Formula, Symmetry, System, Theory, Remark, Result
fcc zinc, -, dilute Ru impurity, ML-DFT-r2SCAN, -, solution energy relative to the elemental solute -0.11 eV
amorphous Al87Hf8Ta5 oxide, -, -, ML-r2SCAN with HSE06's shift, a learned potential made the glass; this method failed a lab check, estimated Tauc gap 5.51 eV
KH2PO3Se, #8, -, ML-DFT-r2SCAN, -, clamped-ion permittivity ε_∞ computed with the r2SCAN functional 2.78
amorphous Sn48Cr27Si19Zn6 oxide, -, -, ML-r2SCAN with HSE06's shift, a learned potential made the glass; this method failed a lab check, estimated Tauc gap 3.44 eV
PtTe2(0001) (P-3m1)/BP(110) (F-43m), -, -, ML-r2SCAN+rVV10 with HSE06 band edges, this method failed a lab check, φ_Bn 1.10 eV
amorphous Al0.6Mg0.4O1.3 on monolayer WS2, -, -, ML-r2SCAN with hybrid band edges, a learned potential made the glass; this method failed a lab check, conduction band discontinuity (Al0.6Mg0.4O1.3 relative to WS2) 2.39 eV
Rh2CrGa, Fm-3m, -, ML-DFT-r2SCAN, -, ω_p 2.28 eV
FeTeSe homobilayer, -, -, ML-r2SCAN+rVV10, this method failed a lab check, work of separation W_sep 0.443 J/m2
Zn4GeY, P-1, -, ML-DFT-r2SCAN, -, ω_p 4.46 eV
LaCs3F6, #12, at 300 K, ML-DFT-r2SCAN, -, lattice contribution to thermal conductivity in the isotopically pure limit 0.65 W/m-K
MoFe2AlS3O3, #15, -, ML-r2SCAN+U and HSE06, -, static ε_r 12.1
GaAs/Zn0.375Cd0.625S heterojunction (substrate: GaAs(001)), -, -, ML-HSE06+SOC, this method failed a lab check, barrier height for electrons going from GaAs to Zn0.375Cd0.625S -0.33 eV